Estimated by a model fitted to DFT

I4/mcm Ta2Ni(110) on P-62m CaAgP(10-10) | ML-r2SCAN+rVV10 (remark: this method failed a lab check: work of separation) | interfacial work of separation 3.1 J m⁻²
Fm-3m HfC(100) on Fddd TiSi2(001) | ML-r2SCAN+rVV10 | interfacial work of separation 2.4 J m⁻²
W2B (101)/InN (10-10) stack | ML-r2SCAN+rVV10 (remark: this method failed a lab check: work of separation) | interfacial work of separation 3.2 J m⁻²
Fm-3m PbSe(100) on P63mc MgTe(10-10) | ML-r2SCAN+rVV10 | interfacial work of separation 0.4 J m⁻²
cubic TaN (100)/CrSi2 (10-10) stack | ML-r2SCAN+rVV10 (remark: this method failed a lab check: work of separation) | interfacial work of separation 3.2 J m⁻²
I41/amd TiO2(112) on Pm-3m KMgH3(110) | ML-r2SCAN+rVV10 | interfacial work of separation 1.1 J m⁻²
VN (100)/Nb3Te (100) stack | ML-r2SCAN+rVV10 | interfacial work of separation 2.5 J m⁻²
InP (110)/Rh2S3 (001) stack | ML-r2SCAN+rVV10 | interfacial work of separation 1.5 J m⁻²